Estimates for ideal, clean interfaces

P63/mmc V2AlC(0001) on Cmcm TiSi2(021)
functional: ML-predicted r²SCAN+rVV10
interface separation energy: 4.41 J m⁻²

Mg(0001) in contact with SrF<sub>2</sub>(111) (fluorite type)
functional: ML-predicted r²SCAN+rVV10
remark: this method failed a lab check: a work of adhesion's change between two substrates
work of interfacial separation per unit area: 0.31 J m⁻²

trigonal Ti<sub>2</sub>O(0001)/B35 CoSn(0001)
functional: ML-predicted r²SCAN+rVV10
interface separation energy: 5.23 J m⁻²

cubic LaPb<sub>3</sub>(111)/trigonal Zr<sub>5</sub>Te<sub>6</sub>(10-10)
functional: ML-predicted r²SCAN+rVV10
interface separation energy: 0.98 J m⁻²

P63/mmc Ti2AlC(0001) on Fd-3m YIr2(110)
functional: ML-predicted r²SCAN+rVV10
interface separation energy: 4.87 J m⁻²

Pm-3m Ni3Si(111) on P63/mmc V2GaC(0001)
functional: ML-predicted r²SCAN+rVV10
interface separation energy: 5.46 J m⁻²

L12 NbRh<sub>3</sub>(110)/hexagonal Cd(10-11)
functional: ML-predicted r²SCAN+rVV10
interface separation energy: 3.34 J m⁻²

P63/mmc Ta2GaC(0001) on P-31c Ti3O(0001)
functional: ML-predicted r²SCAN+rVV10
interface separation energy: 5.42 J m⁻²

body-centered cubic Na(100)/CsCl-type VTc(110)
functional: ML-predicted r²SCAN+rVV10
interface separation energy: 1.25 J m⁻²

tetragonal CuBSe<sub>2</sub>(110)/cubic C(110)
functional: ML-predicted r²SCAN+rVV10
interface separation energy: 1.47 J m⁻²

rhombohedral Pt<sub>2</sub>Te<sub>3</sub>(0001)/orthorhombic CaAg(010)
functional: ML-predicted r²SCAN+rVV10
interface separation energy: 1.18 J m⁻²

cubic MgAu(110)/tetragonal MgF<sub>2</sub>(101)
functional: ML-predicted r²SCAN+rVV10
remark: this method failed a lab check: work of separation
interface separation energy: 0.97 J m⁻²

P63mc CuI(11-20) on C2/c Ta2O5(111)
functional: ML-predicted r²SCAN+rVV10
interface separation energy: 0.37 J m⁻²

P63/mmc NbSe2(0001) on P63/mmc Na3Sb(10-10)
functional: ML-predicted r²SCAN+rVV10
remark: this method failed a lab check: work of separation
interface separation energy: 0.62 J m⁻²

face-centered cubic Au(111)/hexagonal Na<sub>3</sub>P(10-10)
functional: ML-predicted r²SCAN+rVV10
remark: this method failed a lab check: work of separation
interface separation energy: 0.9 J m⁻²

monoclinic BiVO<sub>4</sub>(010)/orthorhombic CdP<sub>2</sub>(010)
functional: ML-predicted r²SCAN+rVV10
interface separation energy: 0.7 J m⁻²

Fm-3m ZrC(100) on Fd-3m MgCu2(110)
functional: ML-predicted r²SCAN+rVV10
interface separation energy: 2.68 J m⁻²

orthorhombic Ru<sub>5</sub>Si<sub>3</sub>(100)/hexagonal Ta<sub>4</sub>AlC<sub>3</sub>(0001)
functional: ML-predicted r²SCAN+rVV10
interface separation energy: 5.06 J m⁻²

monoclinic Pt<sub>3</sub>Si(11-1)/tetragonal Ni<sub>3</sub>P(101)
functional: ML-predicted r²SCAN+rVV10
interface separation energy: 3.28 J m⁻²

Ce(001) on RhSi(110) (FeSi structure)
functional: ML-predicted r²SCAN+rVV10
remark: this method has passed no lab check, and failed one on pairs that react
work of interfacial separation per unit area: 3.09 J m⁻²

body-centered cubic Na(110)/tetragonal CuInSe<sub>2</sub>(110)
functional: ML-predicted r²SCAN+rVV10
remark: this method failed a lab check: work of separation
interface separation energy: 1.23 J m⁻²

trigonal BaMg<sub>2</sub>P<sub>2</sub>(0001)/polar orthorhombic ZrO<sub>2</sub>(100)
functional: ML-predicted r²SCAN+rVV10
interface separation energy: 1.34 J m⁻²

F-43m CdSe(110) on Fm-3m HfO2(110)
functional: ML-predicted r²SCAN+rVV10
interface separation energy: 0.75 J m⁻²

Cu3Au-type VIr<sub>3</sub>(110)/orthorhombic Nb<sub>3</sub>B<sub>4</sub>(001)
functional: ML-predicted r²SCAN+rVV10
interface separation energy: 5.08 J m⁻²